According to ML-DFT-r2SCAN, V8Ga2P (C2/m) has a G of 77 GPa.